Surrogate-model predictions for real and hypothetical materials (not simulated directly):

* CaMn₄C in P6/mmm, No. 191: ML-DFT-r2SCAN ratio of bulk to shear moduli (K/G) 1.30
* C5H6N2O4 in C2/c: ML-DFT-r2SCAN ratio of bulk to shear moduli (K/G) 2.34
* Sr₂Pt₃GaRh₄ in P4̄m2, No. 115: ML-DFT-r2SCAN ratio of bulk to shear moduli (K/G) 2.73
* WPtZn in P4/nmm, No. 129: ML-DFT-r2SCAN ratio of bulk to shear moduli (K/G) 2.53
* ZnNiAu2F14 in P-1: ML-r2SCAN+rVV10 ratio of bulk to shear moduli (K/G) 1.78
* Ta₃MoS₈ in P3̄1m, No. 162: ML-r2SCAN+rVV10 ratio of bulk to shear moduli (K/G) 1.51
* Sr₃Rh₄Si₄ in I4̄3m, No. 217: ML-DFT-r2SCAN ratio of bulk to shear moduli (K/G) 2.08
* Lu₃ScO in Pm3̄m, No. 221: ML-r2SCAN+rVV10 ratio of bulk to shear moduli (K/G) 1.68
* K₂Na₃Yb₂Be₈B₁₁ in Cmc2₁, No. 36: ML-DFT-r2SCAN ratio of bulk to shear moduli (K/G) 1.35
* Sc₄AgSi₁₂ in Im3̄m, No. 229: ML-DFT-r2SCAN ratio of bulk to shear moduli (K/G) 2.86
* NaGa₁₃ in Fm3̄c, No. 226: ML-DFT-r2SCAN ratio of bulk to shear moduli (K/G) 2.07
* PrSi₃SnMo₂₇Au in Cmcm, No. 63: ML-DFT-r2SCAN ratio of bulk to shear moduli (K/G) 2.12
* YbCu2 in P63/mmc: ML-DFT-r2SCAN ratio of bulk to shear moduli (K/G) 2.41
* TiIrPd₂ in P4/mmm, No. 123: ML-DFT-r2SCAN ratio of bulk to shear moduli (K/G) 2.08
* RbAu₃Ga₂ in Pnma, No. 62: ML-DFT-r2SCAN ratio of bulk to shear moduli (K/G) 2.77
* Y₃Sc₃Ga₂Si₂ in P1̄, No. 2: ML-DFT-r2SCAN ratio of bulk to shear moduli (K/G) 1.51
* Y2Ru3Ge in R-3m: ML-DFT-r2SCAN ratio of bulk to shear moduli (K/G) 3.15
* CuAl₄InSe₈ in F4̄3m, No. 216: ML-DFT-r2SCAN ratio of bulk to shear moduli (K/G) 2.17
* BaCaAu2Co2 in P-3m1: ML-DFT-r2SCAN ratio of bulk to shear moduli (K/G) 2.43
* B₂O₃ in P4̄2₁c, No. 114: ML-DFT-r2SCAN ratio of bulk to shear moduli (K/G) 1.166
* PtNiPdAl in P3̄m1, No. 164: ML-DFT-r2SCAN ratio of bulk to shear moduli (K/G) 2.89
* Zr6Pt7Ag16 in Fm-3m: ML-DFT-r2SCAN ratio of bulk to shear moduli (K/G) 3.23
* Mn2GeTaSe6 in R-3m: ML-r2SCAN+rVV10 ratio of bulk to shear moduli (K/G) 1.88
* BaSrSc4Sn4 in P4/mmm: ML-DFT-r2SCAN ratio of bulk to shear moduli (K/G) 1.74
* PtMg₂Au₄Zn in R3̄m, No. 166: ML-DFT-r2SCAN ratio of bulk to shear moduli (K/G) 5.14
* RbLaZnGeMo₂O₁₁ in P1, No. 1: ML-DFT-r2SCAN ratio of bulk to shear moduli (K/G) 2.11
* Sn6OS5 in Pmm2: ML-r2SCAN+rVV10 ratio of bulk to shear moduli (K/G) 1.65
* Sr₂CaMgAl₂F₁₄ in C2/c, No. 15: ML-DFT-r2SCAN ratio of bulk to shear moduli (K/G) 1.98
* Mg₂TiAl₃ in P4/mmm, No. 123: ML-DFT-r2SCAN ratio of bulk to shear moduli (K/G) 1.46
* La₃Pt₂In₂ in Immm, No. 71: ML-DFT-r2SCAN ratio of bulk to shear moduli (K/G) 3.15
* Mg₅Ge₄Fe in P4/mmm, No. 123: ML-DFT-r2SCAN ratio of bulk to shear moduli (K/G) 2.73
* PuPdGa₂ in Cmcm, No. 63: ML-DFT-r2SCAN ratio of bulk to shear moduli (K/G) 2.52